Calculated results with some random noise added

α-Al2O3, Al-site Ti complexed with Al-site Mg
functional: approximate HSE06
binding energy (positive if they attract) (Mg_Al(-1) + Ti_Al(+1) → Mg_Al–Ti_Al(0)): 0.75 eV

monoclinic Ga2O3, O-site Cl complexed with O-site Cl
functional: approximate HSE06
binding energy (positive if they attract) (Fermi level at mid-gap): -0.27 eV

wurtzite GaN (space group P63mc), C on Ga's site next to Fe on Ga's site
functional: approximate HSE06
binding energy (positive if they attract) (C_Ga(+1) + Fe_Ga(-1) → C_Ga–Fe_Ga(0)): 0.56 eV

4H-SiC (space group P63mc), Sc on Si's site next to interstitial O
functional: approximate HSE06
transition level above valence band (-1/-3): 3.4 eV

bixbyite In2O3, In-site W complexed with In-site Si
functional: approximate HSE06
binding energy (positive if they attract) (between neutral defects): -0.22 eV

InGaZnO4 (space group P2/m, no. 10), Ga monovacancy complexed with In-site Sn, alloy with ordered site occupancy
functional: approximate HSE06
transition level below conduction band (-1/-2): 1.54 eV

GaSb (space group F-43m), Zr migration by the interstitial mechanism, zinc-blende, charge +1, unpaired electrons: 3
functional: approximate r²SCAN
remark: If the spin changes on the way, to 1 unpaired electrons, the barrier in r2SCAN could be as low as 1.47 eV
migration barrier (in all three dimensions): 2.2 eV

diamond-cubic C, interstitial K (K_i) diffusion, charge state +1
functional: approximate r²SCAN
migration barrier (in all three dimensions): 2.49 eV